Estimates, from a fitted model

Columns: ML-estimated energy gap [electron volts]; ML-estimated compression modulus [GPa]
As1 Li1 Sn1 (P63mc, #186) | 0.57 34.6
Sr2NCl0.1Br0.9 | 2.44 52
Cd1 Lu1 Na1 Se3 | 2.44 39.4
C9H6O3Mo (P21/m, #11) | 2.92 12.4
Fe0.6Ti1.4O3 | 0.83 168
Na0.2AlLi0.8O2 | 7.16 86
Rb1.2Cs2.8CdI6 | 4.04 10.0
K2 Mg1 Te2 | 3.17 18.5
Na3Ta2PGe0.01S10.99 | 2.22 20.6
HgSb0.2Ga1.8Se4 | 1.88 39.0
Immm Ba2BiSbTe | 0.33 32.6
C3 N3 Na1 P1 (R-3, #148) | 4.89 20.8
Al1 In1 Te4 Zn1 | 1.82 32.8
Rb2SnBr5.36I0.64 | 2.22 12.4
I6 Pb1 Rb4 | 3.24 10.0
La1 Mg1 N1 O1 | 2.66 118
K0.8Cs0.2Al2Br7 | 5.54 8.8
Cmc21 BrF | 2.79 9.7
Ti0.95Sr0.05O2 | 3.21 182
Nb2Bi2PbO8.5S0.5 | 2.72 76
As1 Ir1 Te1 | 0.86 159
Hg1 O6 Sb2 Sr2 | 2.95 53
Ge0.95B0.05 | 0.58 77
AlTePSe3 | 1.94 22.8